# Properties predicted by machine learning for materials that may not exist (not calculations)

| formula | symmetry | theory | largest atomic magnetic moment [μ_B] |
|---|---|---|---|
| Ba8ZnBeFe6Si16O48 | No. 5 | ML-r2SCAN+U | 3.52 |